According to ML-RPBE, the (110) tetragonal AlZnGa2 surface (#123) has an E_ads(H) from RPBE of 0.2 eV. According to an ML model of the study of adsorption in HSE06+D4 (starting from r2SCAN's structures), the (310) orthorhombic scandium oxyorthosilicate surface (#36) has a HSE06+D4 adsorption energy of hydrogen of 0.6 eV. At the ML model of the study of adsorption in HSE06 (starting from r2SCAN+rVV10's structures) level, the (110) tetragonal Li4LaMg2 surface (#136) shows a H adsorption energy (HSE06) of -0.8 eV. According to an ML model of the study of adsorption in HSE06+D4 (starting from r2SCAN's structures), the (0001) hexagonal Gd3Ni7Ir2 surface (#194) has a HSE06+D4 adsorption energy of sulfur of -3.1 eV. At the ML-r²SCAN level, the (111) cubic YCu6O8 surface (#225) shows an Ead of S using r²SCAN of 0.1 eV. According to ML-RPBE, the (131) orthorhombic aluminium phosphate surface (#65) has an E_ads(N) from RPBE of 2.5 eV. According to ML-RPBE, the (001) orthorhombic ScMg4Zr surface (#47) has an E_ads(N) from RPBE of -1.8 eV. At the ML-r²SCAN level, the (0001) trigonal Sc3N2 surface (#164) shows an Ead of N using r²SCAN of -2.7 eV. According to ML-r²SCAN, a (105) slab of tetragonal Cd2Se(PSe4) (#141) has a ΔE_H2O* (r2SCAN) of -0.6 eV. According to ML-RPBE, the (02-21) surface of MgZnS2 (P3m1) has an E_ads(H) from RPBE of 1.7 eV. At the ML model of the study of adsorption in HSE06 (starting from r2SCAN's structures) level, the (100) surface of Y2Pd4Au3 (C2/m) shows an E_ads of CO (HSE06) of -1.0 eV. According to an ML model of the study of adsorption in HSE06 (starting from r2SCAN's structures), the (001) tetragonal GdAu2 surface (#139) has an E_ads of H2O (HSE06) of -0.5 eV. At the ML model of the study of adsorption in HSE06 (starting from r2SCAN's structures) level, the (11-3) surface of CaAu2Al3 (C2/m) shows an E_ads of HCOO (HSE06) of -2.9 eV. According to ML-RPBE, the (010) surface of ZrGaN (Cmmm) has an E_ads(O) from RPBE of -0.5 eV. According to ML-RPBE, the (100) tetragonal ThRhGe3 surface (#107) has an energy of adsorption of CO (GGA-RPBE) of -1.1 eV. At the ML-RPBE level, the (10-10) hexagonal NiIrSn surface (#194) shows an E_ads(S) from RPBE of -1.2 eV. At the ML-RPBE level, the (001) orthorhombic Ba4Al12ZnFeNi4 surface (#71) shows an E_ads(H) from RPBE of -0.3 eV. At the ML model of the study of adsorption in HSE06 (starting from r2SCAN's structures) level, the (010) orthorhombic NaSeCN surface (#62) shows a H adsorption energy (HSE06) of 1.4 eV. According to ML-RPBE, the (001) triclinic Ni21Au19 surface (#1) has an E_ads(H) from RPBE of 0.1 eV. According to an ML model of the study of adsorption in HSE06+D4 (starting from r2SCAN's structures), the (0001) surface of Ac2MnF (R-3m) has a HSE06+D4 adsorption energy of sulfur of -3.2 eV. At the ML model of the study of adsorption in HSE06 (starting from r2SCAN's structures) level, the (113) tetragonal Y2ZrBi surface (#131) shows a H adsorption energy (HSE06) of -1.2 eV. According to ML-r²SCAN, the (105) surface of ScIn3Se6 (I41/amd) has an Ead of H using r²SCAN of 0.2 eV. At the ML-r²SCAN level, the (001) surface of SrNi2As2 (I4/mmm) shows a ΔE_H2O* (r2SCAN) of -0.8 eV. At the ML-r²SCAN level, the (112) surface of Mo2PdC2 (Immm) shows an Ead of N using r²SCAN of -0.9 eV. At the ML model of the study of adsorption in HSE06+D4 (starting from r2SCAN's structures) level, the (101) tetragonal MgCo2Sn2HgPd surface (#105) shows a ΔE_ads(CO) at the HSE06-D4 level of -1.9 eV. According to ML-RPBE, the (110) surface of Ba4Pd3Ga (Pmm2) has an energy of adsorption of OOH (GGA-RPBE) of 1.6 eV. At the ML-RPBE level, the (100) cubic SmPt4In surface (#216) shows an E_ads(H) from RPBE of -0.5 eV. According to an ML model of the study of adsorption in HSE06 (starting from r2SCAN's structures), the (10-1) monoclinic YIr2O6 surface (#12) has a S adsorption energy (HSE06) of -0.4 eV. At the ML-RPBE level, the (111) tetragonal Mg4SiRh6As6 surface (#131) shows an E_ads(H) from RPBE of -0.3 eV. According to ML-RPBE, the (201) tetragonal Mg2Ir5ZnP2 surface (#127) has an energy of adsorption of OH (GGA-RPBE) of -0.4 eV. At the ML model of the study of adsorption in HSE06 (starting from r2SCAN's structures) level, the (001) tetragonal Ca4Sb2O surface (#139) shows an E_ads of CO (HSE06) of -0.4 eV. According to an ML model of the study of adsorption in HSE06 (starting from r2SCAN's structures), the (11-21) hexagonal MgZrPd surface (#189) has a H adsorption energy (HSE06) of -1.1 eV.